Estimated by a model fitted to DFT

| formula | method | work of separation [J/m²] |
|---|---|---|
| Cmcm ScSi(010) on Pm-3m HoRh(111) | ML-r²SCAN+rVV10 | 3 |